# Approximate values from a learned model for possibly hypothetical materials (not simulated directly)

ML-r2SCAN run on LuPdFe in Imma finished: formation energy per atom = -0.47 eV atom⁻¹
ML-r2SCAN run on tetragonal Mg2Rh3Hg2 in I4/mmm finished: formation energy per atom = -0.26 eV atom⁻¹
ML-r2SCAN run on tetragonal HfNbCuAu4 in I4/mmm finished: formation energy per atom = -0.28 eV atom⁻¹
ML-r2SCAN run on trigonal Sc3HfC2Te2 in P3m1 finished: formation energy per atom = -1.02 eV atom⁻¹
ML-r2SCAN+rVV10 run on In6Hg6TeS16 in Cm finished: formation energy per atom = -0.43 eV atom⁻¹
ML-r2SCAN run on weberite-type Pr3NbO7 finished: formation energy per atom = -3.51 eV atom⁻¹
ML-r2SCAN+rVV10 run on BaAg2VSe4 in R-3c finished: formation energy per atom = -0.90 eV atom⁻¹
ML-r2SCAN+rVV10 run on monoclinic As2WO7 in P2/c finished: formation energy per atom = -1.61 eV atom⁻¹
ML-r2SCAN run on orthorhombic TiVO4 in Cmmm finished: formation energy per atom = -2.94 eV atom⁻¹
ML-r2SCANh run on monoclinic Cu6Re2Si3O16 in C2/m finished: formation energy per atom = -1.67 eV atom⁻¹
ML-r2SCAN run on V9Zn4Ni27Bi2Sb6 in P4/mmm finished: formation energy per atom = -0.20 eV atom⁻¹
ML-r2SCAN+rVV10 run on cubic Rb6Cu8Br5Cl14 in I-43m finished: formation energy per atom = -1.27 eV atom⁻¹